Machine-learning estimates, not calculations

Within estimated HSE06, substitutional Hf on the Al sublattice next to W at an Al site in θ-Al2O3 (space group C2/m) (remark: shallow levels aren't counted) is found to have a +3/+2 charge-state transition energy above the VBM of 2.24 eV.
An Ag atom occupying a Ga site paired with Li on the Ga site in beta-Ga2O3 (space group C2/m) was studied in surrogate HSE06 (remark: shallow levels aren't counted), where its energy of the -2/-3 transition above the valence band top equals 2.36 eV.
Within ML-predicted HSE06, a beryllium atom occupying an yttrium site paired with fluorine on the oxygen site in bixbyite Y2O3 is found to have a binding energy of the pair in charge state -1 of 0.78 eV.
A Cl_O substitution next to a zirconium atom occupying a lanthanum site in A-type La2O3 was studied in surrogate HSE06, where its binding energy for all-neutral constituents equals 0.97 eV.
In_int in charge state +1 in SiC (space group P63mc) (4H) was studied in ML-predicted r2SCAN, where its long-range migration barrier equals 2.38 eV.
A complex of an interstitial Na atom and a single Si vacancy at nearest-neighbour separation in silicon was studied in ML-estimated HSE06 (remark: shallow levels aren't counted), where its transition level below conduction band (+1/0) equals 0.91 eV.
A vacant O site next to substitutional Fe on the Hf site in polar orthorhombic HfO2 was studied in ML-HSE06, where its complex binding energy with E_F at the host's own trapped hole's level equals 0.11 eV.
The Cl_i defect and one Nb atom in place of a host B atom on neighbouring sites in bulk hexagonal BN was studied in surrogate HSE06, where its binding energy for E_F pinned at mid-gap equals 1.82 eV.
The nearest-neighbour pair of substitutional Ag on the Ga site and the H interstitial in wurtzite GaN was studied in surrogate HSE06, where its energy released by the reaction Ag_Ga(0) + H_i(+1) → Ag_Ga–H_i(+1) equals 0.87 eV.
Within ML-predicted HSE06, the Mo_Zn-Cu_i complex in wurtzite ZnO is found to have a binding energy (positive if they attract) (between neutral defects) of 0.09 eV.
Within ML-predicted HSE06, a vacancy of Si next to interstitial Fe in β-Si3N4 is found to have a fixed-charge binding energy (q = -2) of 4.83 eV.
Within surrogate HSE06, Na substituting for Si paired with C on the O sublattice at nearest-neighbour distance in α-quartz SiO2 is found to have a defect-pair binding energy for C_O(0) + Na_Si(-2) → C_O–Na_Si(-2) of 2.44 eV.
A nearest-neighbor pair of interstitial Mn and substitutional Ge on the C sublattice in cubic diamond (C) was studied in ML-HSE06 (remark: shallow levels aren't counted), where its thermodynamic 0/-1 level above the valence band equals 4.86 eV.
Within ML-predicted HSE06, the Be-on-B substitution with a single Na atom replacing B as its nearest neighbour in cubic BAs (space group F-43m) is found to have a E_B (neutral) of 0.64 eV.
Within estimated HSE06, Nb on the Zr sublattice and the Ba_Zr substitutional defect on neighbouring sites in monoclinic ZrO2 (space group P21/c) is found to have a binding energy (Fermi level at the conduction band's bottom) of -0.23 eV.
Within estimated HSE06, Fe on Ga's site next to Si on Ga's site in zinc-blende GaP (space group F-43m) is found to have a complex binding energy with E_F at the valence band's top of 0.06 eV.
The Si_Ca-H_i pair in fluorite CaF2 was studied in ML-HSE06, where its neutral binding energy equals 2.82 eV.
Within ML-estimated r2SCAN, diffusing Fe interstitials with charge +1 in GeO2 (α-quartz) is found to have a rate-limiting migration barrier of 0.15 eV.
Within ML-estimated HSE06, a complex of Y at a site normally held by Sn and W on the Sn sublattice at nearest-neighbour separation in alpha-SnO (space group P4/nmm) (remark: shallow levels aren't counted) is found to have a thermodynamic +2/+1 level above the valence band of 0.26 eV.
Within surrogate HSE06, the N-on-O substitution in the first coordination shell of a single Y atom replacing Zr in HfZrO4 (space group Pc) (an ordered alloy) (remark: shallow levels aren't counted) is found to have a position of the +3/+2 level above the VBM of 1.31 eV.
Within ML-estimated HSE06, a nearest-neighbor pair of substitutional lithium on the titanium sublattice and a C_O substitution in rutile TiO2 is found to have an energy gain upon C_O(+6) + Li_Ti(-3) → C_O–Li_Ti(+3) of 2.05 eV.
The +2 state of the Si_N–V_N complex in AlN (wurtzite) was studied in ML-r2SCAN, where its kinetic barrier to long-range diffusion equals 3.83 eV.
Within ML-estimated HSE06, the Fe_Ga-F_i complex in zinc-blende GaAs is found to have an association energy for Fe_Ga(0) + F_i(+1) → Fe_Ga–F_i(+1) of 0.13 eV.
A Cu interstitial beside a B atom occupying a Ge site in diamond-cubic Ge was studied in estimated HSE06, where its Fermi-level-dependent binding energy at the conduction band's bottom equals 0.39 eV.